Estimates for ideal, clean interfaces

I4/mmm HfH2(101) on R3m NiS(11-20) / ML-estimated r2SCAN+rVV10 / work of separation (WoS): 2.3 J/m2
face-centered cubic Pt(100) on a tetragonal Bi2O2Te(101) substrate / ML-estimated r2SCAN+rVV10 (remark: this method failed a lab check: work of separation) / work of separation (WoS): 2.21 J/m2
Ir(111) coating on ZrC(001) / ML-estimated r2SCAN+rVV10 (remark: this method has passed no lab check, and failed one on pairs that react) / interfacial cleavage energy: 3.46 J/m2
hexagonal AlB2(10-12) on a body-centered cubic Na(100) substrate / ML-estimated r2SCAN+rVV10 / work of separation (WoS): 1.37 J/m2
Cmcm YGe(010) on Im-3m Na(110) / ML-estimated r2SCAN+rVV10 / work of separation (WoS): 0.95 J/m2
cubic GaSb(110) on a cubic Cs2GeF6(111) substrate / ML-estimated r2SCAN+rVV10 / work of separation (WoS): 0.16 J/m2
Fd-3m HfMo2(111) on P63/mmc Zn(10-10) / ML-estimated r2SCAN+rVV10 / work of separation (WoS): 3.67 J/m2
orthorhombic AlInN2(010) [wurtzite (10-10)] on an orthorhombic BaCO3(001) substrate / ML-estimated r2SCAN+rVV10 / work of separation (WoS): 1.24 J/m2
Co(0001) coating on zinc blende-structured SiC(110) / ML-estimated r2SCAN+rVV10 (remark: this method failed its lab check) / interfacial cleavage energy: 3.52 J/m2
tetragonal V3B2(110) on a monoclinic Nb2Se(001) substrate / ML-estimated r2SCAN+rVV10 / work of separation (WoS): 3.02 J/m2
CsCl-type ErMg(100) on a tetragonal FePt(001) substrate / ML-estimated r2SCAN+rVV10 / work of separation (WoS): 3.95 J/m2
tetragonal Ti5Si4(101) on a tetragonal SnO2(100) substrate / ML-estimated r2SCAN+rVV10 (remark: this method failed a lab check: work of separation) / work of separation (WoS): 3.44 J/m2